Values estimated by a neural network for possibly hypothetical materials (not simulated directly)

Task: estimate the ML-r²SCAN result for Be2Sn2Sb3P (C2).
Answer: electron Fröhlich coupling constant 0.090

Task: estimate the ML-r²SCAN result for Bi₂AlNaK₂ (Ibam).
Answer: electron Fröhlich coupling constant 0.43

Q: What does ML-r²SCAN give for Bi₆Sr₄O₁₉ (I23)?
A: The electron Fröhlich coupling constant is 1.69.

Q: What does ML-r²SCAN give for Rb3ReN3 (P21/c)?
A: The electron Fröhlich coupling constant is 4.5.

Task: estimate the ML-r²SCAN result for CaTiO3 (P21/c).
Answer: electron Fröhlich coupling constant 5.2

Task: estimate the ML-r²SCAN result for CuHoLi₂O₄ (Cmcm).
Answer: electron Fröhlich coupling constant 3.02

Q: What does ML-r2SCAN+rVV10 and r2SCAN give for Ca6Si3GeTe6S8 (P21)?
A: The electron Fröhlich coupling constant is 1.81.

Task: estimate the ML-r2SCAN+rVV10 and r2SCAN result for Ga₂CaSr₂As₄ (C2/m).
Answer: electron Fröhlich coupling constant 0.57

Task: estimate the ML-r2SCAN+rVV10 and r2SCAN result for MoTe₂O₇ (Pmn2₁).
Answer: electron Fröhlich coupling constant 4.3

Q: What does ML-r²SCAN give for VBeCsS₃ (P6₃/mmc)?
A: The electron Fröhlich coupling constant is 1.84.

Q: What does ML-r²SCAN give for AlZn₂O₃Br (I4mm)?
A: The electron Fröhlich coupling constant is 1.73.

Q: What does ML-r2SCAN+rVV10 and r2SCAN give for ErLiSiSe₄ (P2₁)?
A: The electron Fröhlich coupling constant is 1.87.

Q: What does ML-r2SCAN+rVV10 and r2SCAN give for GeAsGa (Pnna)?
A: The electron Fröhlich coupling constant is 0.039.

Task: estimate the ML-r2SCAN+rVV10 and r2SCAN result for Cu₃KS₂ (P3̄m1).
Answer: electron Fröhlich coupling constant 1.08

Task: estimate the ML-r²SCAN result for K2Na14Zr3O14 (Immm).
Answer: electron Fröhlich coupling constant 2.81

Q: What does ML-r²SCAN give for ordered Sr₀.₅Ca₀.₅O (Pnma)?
A: The electron Fröhlich coupling constant is 2.64.

Task: estimate the ML-r²SCAN result for Al₂GeO₅ (Cc).
Answer: electron Fröhlich coupling constant 1.59

Q: What does ML-r²SCAN give for MoCaLi₄O₇ (P312)?
A: The electron Fröhlich coupling constant is 5.1.

Task: estimate the ML-r2SCAN+rVV10 and r2SCAN result for Cu₃FrS₂ (P3̄m1).
Answer: electron Fröhlich coupling constant 1.27

Task: estimate the ML-r²SCAN result for SrSiSc₂Se₆ (P1).
Answer: electron Fröhlich coupling constant 2.43

Task: estimate the ML-r²SCAN result for Na6Pt3C2F26 (Cccm).
Answer: electron Fröhlich coupling constant 12.1

Q: What does ML-r²SCAN give for La₄Zn₂Te₄Pt₃O₁₀ (R3̄m)?
A: The electron Fröhlich coupling constant is 1.22.

Task: estimate the ML-r²SCAN result for CdSO4 (Cmce).
Answer: electron Fröhlich coupling constant 3.08

Q: What does ML-r²SCAN give for Na₆Si₄Ge₂S₃O₂₁ (P2₁/c)?
A: The electron Fröhlich coupling constant is 4.3.

Q: What does ML-r2SCAN+rVV10 and r2SCAN give for BeSr₂As₂ (Cmc2₁)?
A: The electron Fröhlich coupling constant is 1.00.

Task: estimate the ML-r²SCAN result for Sn₂BaO₅ (Cmce).
Answer: electron Fröhlich coupling constant 1.73

Q: What does ML-r2SCAN+rVV10 and r2SCAN give for Y₂CaSe₄ (I4̄2d)?
A: The electron Fröhlich coupling constant is 1.45.

Task: estimate the ML-r²SCAN result for CaSO3 (P21/m).
Answer: electron Fröhlich coupling constant 5.0

Q: What does ML-r2SCAN+rVV10 and r2SCAN give for Ca₂SiTe₂S₂ (P2₁/m)?
A: The electron Fröhlich coupling constant is 1.54.

Q: What does ML-r2SCAN+rVV10 and r2SCAN give for SbCuS2 (Pnma)?
A: The electron Fröhlich coupling constant is 0.69.

Task: estimate the ML-r²SCAN result for In₃AgSb₂Se₂ (P4̄m2).
Answer: electron Fröhlich coupling constant 0.088

Task: estimate the ML-r²SCAN result for zinc-blende YN.
Answer: electron Fröhlich coupling constant 0.87